Approximate values from a learned model for known or invented materials.

[ML-r2SCAN+rVV10] amorphous Si65La28Sr7 oxide (remark: a learned potential made the glass): Young's modulus = 70 GPa
[ML-r2SCAN+rVV10] Sn (100)–TaSi2 (11−21) interface (remark: this method failed a lab check): work of separation = 1.79 J/m²
[ML-r2SCAN+rVV10] Sb (0001)–BeO (10−10) interface (remark: this method failed a lab check): work of separation = 0.25 J/m²
[an ML model of a dielectric-dependent hybrid+SOC] K0.5Ag0.5Nb0.75Sb0.25O3/La0.5Bi0.5Al0.25Sc0.75O3 interface on BaSn0.25Ti0.75O3(001) (remark: this method failed a lab check): hole barrier from the first layer into the second = -0.70 eV